Surrogate-model predictions

{"formula": "corundum (Al2O3)", "case": "Br on the O sublattice directly beside Ti on the Al sublattice", "xc": "ML-estimated HSE06", "binding energy for E_F pinned at the conduction band's bottom [eV]": 0.6}
{"formula": "beta-Si3N4", "case": "interstitial N adjacent to O occupying one N site", "xc": "estimated HSE06", "binding energy when E_F lies at mid-gap [eV]": 2.13}
{"formula": "monoclinic HfO2", "case": "nearest-neighbour configuration of substitutional Lu on the Hf site and substitutional As on the Hf site", "xc": "estimated HSE06", "stabilization energy of the pair in As_Hf(-1) + Lu_Hf(-1) → As_Hf–Lu_Hf(-2) [eV]": -0.04}
{"formula": "3C-SiC", "case": "Pd on Si's site next to interstitial H", "xc": "ML-predicted HSE06", "binding energy associated with Pd_Si(0) + H_i(+1) → Pd_Si–H_i(+1) [eV]": 0.99}